Machine-learning estimates, not calculations

According to surrogate HSE06, La substituting for Zr paired with a vacant Zr site in monoclinic ZrO2 (P21/c) has a complex binding energy with E_F at the conduction band's bottom of -0.16 eV. According to ML-HSE06, a nearest-neighbor pair of arsenic substituting for hafnium and an As_Hf substitution in HfZrO4 (Pc) (an ordered alloy) (remark: shallow levels aren't counted) has an energy of the 0/-2 transition above the valence band top of 3.57 eV. According to surrogate r2SCAN, F_O–V_O pair [+3] in SrTiO3 (tetragonal) has an energy barrier for diffusion (excluding formation) of 0.69 eV. According to ML-HSE06, a complex of a B atom occupying a La site and a Ge_La substitution in hexagonal La2O3 (remark: shallow levels aren't counted) has a ε(-1/-3) above the valence band maximum of 4.47 eV. According to ML-r2SCAN, the Cd interstitial, q = 0 in Y2O3 (bixbyite) has a hopping barrier for long-range diffusion of 0.64 eV. According to ML-estimated HSE06, P on Hf's site next to Si on Hf's site in monoclinic HfO2 has a charge-conserving binding energy for P_Hf(-3) + Si_Hf(-2) → P_Hf–Si_Hf(-5) of -0.25 eV. At the estimated r2SCAN level, F_O bound to a nearest-neighbour O vacancy in charge state +3 in SiO2 (α-quartz) shows a long-range migration barrier of 3.4 eV. At the ML-r2SCAN level, As_Zn–V_Zn pair in the -2 charge state in zinc-blende ZnTe shows a long-range migration barrier of 1.65 eV. At the surrogate HSE06 level, the interstitial Pt atom in the 0 charge state in GaP (F-43m) (zinc-blende) shows a hopping barrier for long-range diffusion of 0.69 eV. At the ML-HSE06 level, Sc on Ga's site next to interstitial Cu in beta-Ga2O3 (C2/m) shows a charge-neutral pair binding energy of 0.14 eV. According to ML-predicted HSE06, N on Al's site next to a vacancy of Al in wurtzite AlN has a binding energy with pair and constituents neutral of 2.65 eV. At the surrogate HSE06 level, Be on the Ga site next to Re at a Ga site in zinc-blende GaSb (F-43m) shows a binding energy (positive if they attract) (Be_Ga(-1) + Re_Ga(+1) → Be_Ga–Re_Ga(0)) of 0.22 eV. According to ML-estimated HSE06, a complex of Pt at a C site and an O atom at an interstitial site in diamond (remark: shallow levels aren't counted) has a +1/0 level, VBM-referenced of 1.17 eV. According to ML-predicted r2SCAN, Sc(i) with charge +3 in LaAlO3 (rhombohedral) has a rate-limiting migration barrier of 2.1 eV. According to surrogate HSE06, In on Si's site next to interstitial F in 4H-SiC (P63mc) (remark: shallow levels aren't counted) has a transition level above valence band (0/-2) of 1.39 eV. At the ML-predicted r2SCAN level, Cd atom at an interstitial site, q = +2 in α-Al2O3 shows a migration barrier of 2.18 eV. According to ML-estimated HSE06, substitutional Zr on the Ge site next to the Ge monovacancy in tetragonal GeO2 (remark: shallow levels aren't counted) has a position of the 0/-1 level above the VBM of 1.54 eV. At the estimated HSE06 level, the Cu_i-Na_i pair in c-Si shows a binding energy (positive if they attract) (between neutral defects) of 0.37 eV. At the surrogate HSE06 level, a nearest-neighbor pair of O replacing a F atom and Nb at a Ca site in cubic CaF2 shows a defect-pair binding energy for Nb_Ca(-1) + O_F(-1) → Nb_Ca–O_F(-2) of 0.04 eV. According to ML-predicted HSE06, N occupying one O site next to one Sn atom in place of a host Si atom in ZrSiO4 (I41/amd) (remark: shallow levels aren't counted) has a ε(0/-1) above the valence band maximum of 2.5 eV. At the ML-HSE06 level, a nearest-neighbor pair of a Cr atom at an interstitial site and Ga at an As site in zinc-blende GaAs shows a binding energy of the pair in charge state -1 of 1.21 eV. According to ML-r2SCAN, Nb_Ta bound to a nearest-neighbour Ta vacancy in TaC (Fm-3m) (rock-salt) has a long-range migration barrier of 4.94 eV. According to estimated HSE06, the nearest-neighbour configuration of the Cl interstitial and one Hf atom in place of a host Ga atom in CuAu-I ordered InGaAs2 (an ordered alloy) (remark: shallow levels aren't counted) has a +2/0 transition level relative to the CBM (downward) of 0.49 eV. At the ML-estimated HSE06 level, interstitial Ge diffusion in TiO2 (I41/amd) (anatase, charge 0) shows a migration barrier of 1.03 eV. According to ML-predicted HSE06, the nearest-neighbour pair of a single N atom replacing O and one P atom in place of a host O atom in zincite (ZnO) (remark: shallow levels aren't counted) has a ε(+1/0) referenced to the valence band edge of 1.4 eV. According to surrogate r2SCAN, Mn_i^+3 in HfSiO4 (I41/amd) (zircon-type) has a hopping barrier for long-range diffusion of 0.65 eV. At the estimated HSE06 level, the +1 state of As atom at an interstitial site in YF3 (Pnma) (orthorhombic) shows a migration barrier of 0.99 eV. According to estimated r2SCAN, Pd migration by the interstitial mechanism in Y3Al5O12 (Ia-3d) (garnet, charge 0) has an activation energy for migration of 0.57 eV. According to surrogate HSE06, Nb on Ga's site next to interstitial Ga in wurtzite GaN has an energy released by the reaction Nb_Ga(0) + Ga_i(+1) → Nb_Ga–Ga_i(+1) of 1.4 eV. According to estimated HSE06, C on As's site next to Zn on Al's site in zinc-blende AlAs (F-43m) has a binding energy at E_F = the valence band's top of -0.5 eV. According to ML-HSE06, Se substituting for N in the first coordination shell of an interstitial Co atom in bulk hexagonal BN (remark: shallow levels aren't counted) has a +2/+1 level relative to the VBM of 2.79 eV. At the ML-predicted HSE06 level, a chlorine atom at an interstitial site paired with a chlorine interstitial in cubic Sc2O3 (Ia-3) (remark: shallow levels aren't counted) shows an energy of the +3/+2 transition above the valence band top of 0.02 eV.